Rough figures, taken from calculations and perturbed at random

diamond cubic silicon in Fd$\bar{3}$m, nearest-neighbor Ge$_{\mathrm{Si}}$–Se$_{\mathrm{Si}}$ pair | approximate DFT-HSE06 | double donor level (1+/2+) above E$_{v}$ 0.49 eV
wurtzite GaN in P63mc, Cd on Ga's site next to a vacancy of N | approximate DFT-HSE06 | binding energy of the complex (positive if bound) for neutral pair from neutral constituents 4.34 eV